ML-r2SCAN gives RbK2AsO4 (space group I-42m, tetragonal) a CBM effective mass of 0.47 m0.
ML-r2SCAN predicts that Li4Ta3VTe3Se9 (space group P1, triclinic) has a CBM effective mass of 2.58 m0.
ML-r2SCAN predicts that CsRb3PtO4 (space group C2/m, monoclinic) has a CBM effective mass of 20.8 m0.
ML-r2SCAN+rVV10 gives Si14H12O4 (space group P-1, triclinic) a CBM effective mass of 0.95 m0.
ML-r2SCAN predicts that Mg21Cu2Si2Sb12 (space group P-1, triclinic) has a CBM effective mass of 0.47 m0.
ML-r2SCAN+U gives Rb2RuO4 (space group Pnma, orthorhombic) a CBM effective mass of 14.9 m0.
ML-r2SCAN+rVV10 gives Ba3Ga2As4 (space group C2/c) a CBM effective mass of 0.64 m0.
ML-r2SCAN+U gives V5O9 (space group P-1) a CBM effective mass of 4.4 m0.
ML-r2SCAN+rVV10 predicts that Si5As2 (space group C2/m, monoclinic) has a CBM effective mass of 0.33 m0.
ML-r2SCAN predicts that Ca4SiN4 (space group P-1, triclinic) has a CBM effective mass of 0.46 m0.
ML-r2SCAN+U gives ordered Ta0.25Nb0.75PO5 (space group Cm, monoclinic) a CBM effective mass of 3.1 m0.
ML-r2SCAN+U gives Na3Fe(BO3)2 (space group P21/c) a CBM effective mass of 35 m0.